These calculated values have been blurred a little, so none is exact

With approximate HSE, we obtain for Hf on Zr's site next to N on O's site in monoclinic ZrO2 (P21/c) (remark: Hf_Zr–N_O(+5) may not be converged) a transition level (+5/+4) above Ev of 0.49 eV.